Estimates, from a fitted model

# ML-estimated thermal conductivity [W/(cm K)]; ML-estimated volume per atom [Å³]; ML-estimated Debye temperature Θ_D [K]
ErOs4Si12 is 0.081 14.60 483
Rb0.05Tl0.95Er3Te3 is 0.053 29.8 176
Cu3ZnV3K2S12F is 0.0130 21.7 252
InRbSb4 is 0.0095 35.3 158
WBiKSeO4 is 0.0123 18.45 215
TiZnSe3 is 0.0121 22.4 227
AgBr0.2H0.8 (Fm-3m) is 0.0242 14.19 179
SrEuP2 is 0.0222 26.8 268
ZrHo4Te4S4 is 0.0098 26.6 222
SnTe2 (P-3m1) is 0.0172 31.1 151
AgNdS2 is 0.0101 22.3 249
Zr0.93Sn0.07S is 0.087 18.72 376
MoV2O7 is 0.0299 13.26 387
Ag9RbS5 is 0.00262 21.1 164
Dy2H0.55Cl0.45O4 is 0.0209 13.46 356
Mo2Tb2Ca2O11 is 0.0191 13.50 391